Machine-learning estimates, not calculations

| Formula | Space group | Case | Theory | Remark | Result |
|---|---|---|---|---|---|
| monoclinic HfO2 | P21/c | Hf monovacancy adjacent to one Al atom in place of a host Hf atom | estimated HSE06 | - | binding energy for Al_Hf(0) + v_Hf(0) → Al_Hf–v_Hf(0) 1.17 eV |
| crystalline InGaZnO4, with Ga and Zn ordered in rows | - | complex of a Fe_In substitution and interstitial oxygen | surrogate HSE06 | - | binding energy of the neutral pair 0.32 eV |
| beta-Ga2O3 | - | interstitial manganese beside a fluorine interstitial | ML-HSE06 | - | binding energy (positive if they attract) (F_i(0) + Mn_i(+3) → F_i–Mn_i(+3)) 0.25 eV |
| B4 ZnO | - | hafnium in place of one zinc atom paired with a Hf_Zn substitution | ML-predicted HSE06 | - | complex binding energy for total charge +4 -1.64 eV |
| wurtzite GaN | P63mc | Ta_Ga-V_Ga pair | ML-predicted HSE06 | shallow levels aren't counted | ε(+1/0) referenced to the valence band edge 1.01 eV |
| alpha-quartz SiO2 | P3221 | Hf on Si's site next to interstitial vanadium (V, which isn't a vacancy) | ML-predicted HSE06 hybrid DFT | shallow levels aren't counted | charge-state transition level (0/+) referenced to the VBM 5.27 eV |
| alpha-Al2O3 | R-3c | Be on Al's site next to Sc on Al's site | ML-estimated HSE06 | shallow levels aren't counted | transition level below conduction band (+2/+1) 7.79 eV |
| bixbyite In2O3 | Ia-3 | Li on In's site next to interstitial K | estimated HSE06 | - | binding energy (positive if they attract) (Li_In(-1) + K_i(+1) → Li_In–K_i(0)) 1.11 eV |
| wurtzite AlN | - | single Zn atom replacing Al next to a single C atom replacing N | estimated HSE06 | - | charge-conserving binding energy for C_N(0) + Zn_Al(0) → C_N–Zn_Al(0) 1.06 eV |
| silicon | - | single Co interstitial immediately neighbouring an extra Na atom between lattice sites | ML-estimated HSE06 | shallow levels aren't counted | thermodynamic charge transition level (+1/0) from the valence band 1.02 eV |
| GeO2 | P3121 | interstitially diffusing W in the +4 charge state, α-quartz | surrogate r2SCAN | - | energy barrier for diffusion (excluding formation) 1.6 eV |
| monoclinic ZrO2 | - | nearest-neighbor pair of Hf substituting for Zr and Ca at a Zr site | estimated HSE06 | - | binding energy for E_F pinned at the conduction band's bottom 0.02 eV |
| MgO | Fm-3m | one In atom in place of a host Mg atom immediately neighbouring a vacant O site | ML-HSE06 | - | defect-pair binding energy for In_Mg(+1) + v_O(+1) → In_Mg–v_O(+2) -0.32 eV |
| AlAs | - | Se on interstitial sites carrying total charge 0, zinc-blende | estimated HSE06 | - | long-range migration barrier 1.32 eV |
| HfZrO4 | Pc | complex of substitutional Ag on the Zr sublattice and the O vacancy, an ordered alloy | ML-predicted HSE06 | - | binding energy associated with Ag_Zr(-3) + v_O(0) → Ag_Zr–v_O(-3) 1.1 eV |
| zinc-blende GaAs | F-43m | B_Ga-Ti_Ga pair | surrogate HSE06 | - | energy released by the reaction B_Ga(0) + Ti_Ga(+1) → B_Ga–Ti_Ga(+1) -0.03 eV |
| ceria (CeO2) | Fm-3m | Ga_Ce substitution next to yttrium on the cerium site | ML-estimated HSE06 | - | equilibrium binding energy at mid-gap 0.16 eV |
| 4H-SiC | - | Bi_Si substitution paired with an extra, interstitial carbon atom | estimated HSE06 | shallow levels aren't counted | transition level above valence band (+3/+2) 0.29 eV |
| SiGe | F-43m | C migration by the interstitial mechanism, ordered zinc-blende, charge +2 | estimated HSE06 | - | migration barrier 0.91 eV |
| β-Si3N4 | P63/m | Ba at a site normally held by Si and Hf on the Si sublattice on neighbouring sites | ML-estimated HSE06 | - | binding energy (positive if they attract) (Fermi level at the valence band's top) 0.58 eV |
| zircon-type HfSiO4 | - | Re on Si's site next to interstitial H | ML-predicted HSE06 | - | E_B (neutral) 2.87 eV |
| germanium | - | vacancy-assisted Ga on Ge sites (with V_Ge) with charge -1 | ML-estimated r2SCAN | - | rate-limiting migration barrier 0.88 eV |
| zinc-blende InP | F-43m | Cl interstitial next to an extra, interstitial Cu atom | surrogate HSE06 | - | binding energy (positive if they attract) (Cl_i(+1) + Cu_i(+1) → Cl_i–Cu_i(+2)) -0.09 eV |
| zircon-type ZrSiO4 | - | Ba on Zr's site next to interstitial Si | ML-predicted HSE06 | - | binding energy (positive if they attract) (Fermi level at mid-gap) 3.77 eV |